Wherever a method is named below, the value is a machine-learned estimate of what it would give, not a calculation or measurement. Some random noise has been added.

In ML-HSE06, the binding energy (drop in energy from two distant neutral defects to one neutral pair) associated with a complex of a single Ta interstitial and Li occupying one Si site at nearest-neighbour separation in Si is 2.77 eV.
In the ML-r2SCAN+rVV10 description of Au(001) on Pd2Si(11-21) (Fe2P structure) with F impurities at 3.8e14 cm⁻² where the two meet (remark: this method has passed no lab check, and failed one on pairs that react), the relaxed work of adhesion is 1.4 J/m2.
For the Sr(001)/TiC(001) (rock salt structure) interface with 10.7 atoms/nm² of N (remark: this method has passed no lab check, and failed one on pairs that react), the relaxed work of adhesion at the ML-r2SCAN+rVV10 level of theory is about 1.5 J/m².
The short answer is that the ML-r2SCAN relaxed film-substrate work of separation for an overlayer of In(101) on fluorite-type CoSi2(110) with H at an areal density of 5.0 nm^-2 at the buried interface (remark: not checked against measurements) is about 1.1 J/m2.
Applied to the N_i defect and the Al-on-In substitution on neighbouring sites in zinc-blende InP (remark: all defects neutral), ML-HSE06 gives the binding energy as 1.16 eV.
Based on ML-r2SCAN, the relaxed adhesion energy (work per area to split the interface, minimized over which surface keeps the impurity) for the Fe(110)/Zr-ended aluminium diboride-type ZrB2(0001) junction incorporating O at 11.5 atoms per nm² (remark: not checked against measurements) is estimated at 1.0 J/m2.
For a system consisting of an interface holding 10.4 atoms of F per square nanometre between CuAu(101) and C40-type TaSi2(11-21) (remark: this method has passed no lab check, and failed one on pairs that react), the ML-r2SCAN+rVV10 interfacial work of separation (both surfaces relaxed, impurity retained by the one that binds it more strongly) is 0.8 J/m².
With the ML-r2SCAN+rVV10 functional, the relaxed work of adhesion for TiAl(101)/Pd-ended PdCoO2(0001) (delafossite structure) with C at 5.8 atoms per nm² between film and substrate (remark: this method has passed no lab check, and failed one on pairs that react) works out to 4.6 J/m2.
With exchange and correlation described by ML-r2SCAN+rVV10, the relaxed separation work (lower of the values for leaving the impurity on the film or on the substrate) for the TiN(001)/VB(111) (CrB structure) interface with N at a coverage of 0.25 ML (remark: this method has passed no lab check, and failed one on pairs that react) is 1.4 J/m2.
The predicted interstitial trapping energy (energy before capture minus energy after, neutral charge states throughout) for the Na interstitial added to the C4V complex in silicon, using ML-HSE06, is about 4.41 eV.
System: an interface between PdGe and Si(001) containing the Al-on-Si substitution (remark: an idealized interface); functional: ML-r2SCAN; best-site segregation energy: about -1.58 eV.
Modelling a single Bi atom replacing Ge and a single Hf atom replacing Si on neighbouring sites in SiGe with ML-HSE06, one finds that the pair binding energy (energy of the isolated neutral defects minus that of the neutral pair) is 1.3 eV.
